ML estimates for known or invented materials (not simulated directly).

Q: What does ML-r2SCAN and HSE06 give for NiFeS4 in P21/c?
A: The static dielectric constant is 14.

Q: What does ML-r2SCAN give for Cd(OH)Cl in P63mc, No. 186?
A: The static dielectric constant is 8.